Estimates, from a fitted model

# ML-estimated Young's modulus E [GPa]; ML-estimated Debye characteristic temperature [K]; ML-estimated enthalpy of formation [eV/atom]
Bi0.18Pb0.82 is 28, 99, -0.04
SeFe4Sb12 is 130, 290, -0.12
Sm2AlB2 is 150, 400, -0.53
Mn2.95Mo0.05PdN0.89 is 190, 370, -0.42
Ta2GeC is 280, 350, -0.54
Cu0.0987Ni0.2303Co0.667Ga0.004 is 210, 440, -0.02
MoC2 is 562, 890, -0.06
TaNbFe2O8 is 210, 500, -2.46